Formula	Symmetry	Theory	Remark	Result
In(101)/B-terminated TiB2(0001) interface	-	ML-r²SCAN+rVV10	this method failed a lab check	min(W_sep, 2γ_metal) 1.0 J m⁻²
orthorhombic Ag2SiS3	Imm2	ML-DFT (r2SCAN)	-	polaron-renormalized electron effective mass 0.25 m0
Y2AsSe	Pmmn	ML-DFT (r2SCAN)	-	real part of the dielectric function at 633 nm 3
tetragonal Zn5GaAl2	I4/mmm	ML-DFT (r2SCAN)	-	minimum Drude plasma frequency over polarization directions 9.7 eV
Ca2IrCuN	P4/mmm	ML-DFT (r2SCAN)	-	E_form (SOC) -0.5 eV atom⁻¹
trigonal Hf16Sn2C7NO3	P-3m1	ML-DFT (r2SCAN)	-	absorptive part of the interband relative permittivity at 1.25 eV 27
CaLuO(BO3)	Pnma	ML-DFT (r2SCAN)	-	polaron-renormalized electron effective mass 0.8 m0
cubic LaAlO3(110)/cubic PbSe(100) interface	-	ML-r²SCAN+rVV10 with HSE06 band edges	-	CBM of LaAlO3 relative to PbSe 1.8 eV
YMn3In3Ru	P4/mmm	ML-DFT (r2SCAN)	-	calculated density 7.5 g/cm^3
KClO4	F-43m	ML-DFT (r2SCAN)	-	energy separation to the next conduction band 1.8 eV
Ca2Ni2GeIr4Au3	P-62m	ML-DFT (r2SCAN)	-	figure of merit ρλ along the optimal transport axis 15 ×10⁻¹⁶ Ω m²
orthorhombic Ti7Co2Cu3Ag3	Pmmm	ML-DFT (r2SCAN)	-	absorptive part of the interband relative permittivity at 1.25 eV 31
monoclinic C4H4HgCl2B6	C2/c	ML-r²SCAN + spin-orbit coupling	-	valence-band spin-splitting energy 0.0 meV
tetragonal Na2VF4	I4/mmm	ML-r²SCAN+U	-	calculated density 3.1 g/cm^3
Mn2Au3Si	P4/nmm	ML-DFT (r2SCAN)	-	maximum plasma frequency 5.2 eV
cubic Y3TiZn2	Fm-3m	ML-DFT (r2SCAN)	-	CIE 1976 lightness 75
monoclinic C14H6F8Pt	C2/c	ML-r²SCAN+rVV10 shifted to the HSE06 gap	-	direct absorption onset at α = 10 μm⁻¹ 3.9 eV
orthorhombic LiMg2H3	Cmc2_1	ML-r²SCAN shifted to the HSE06 gap	-	Δn(λ → ∞) 0.06
rhombohedral TaMg2TiO6	R3	ML-r²SCAN+U and HSE06	-	peak electromechanical coupling k² of the shear thickness mode 3 %
orthorhombic Zr2PoO6	Pnma	ML-hybrid DFT (HSE06)	-	calculated density 7.1 g/cm^3
cubic TaC(100)/rhombohedral MoS2(0001) interface	-	ML-r²SCAN+rVV10 with HSE06 band edges	this method failed a lab check	φBp 1.1 eV
Co6Zn5In	P2/m	ML-DFT (r2SCAN)	probably metallic, and in good metals electrons carry most of the heat	glass limit of κ_lat 1.1 W/m-K
tetragonal CuBi4Te4PdAu6	I-4m2	ML-DFT (r2SCAN)	-	absorptive part of the interband relative permittivity at 5 eV 6.1
trigonal Pb2(BO3)Br	P321	ML-DFT (r2SCAN)	-	polaron binding energy for electrons 121 meV